Rough figures, taken from calculations and perturbed at random

crystal  system  functional  +2/+1 level relative to the VBM [eV]
α-Al2O3  Ca on Al's site next to Si on Al's site  approximate HSE06  0.46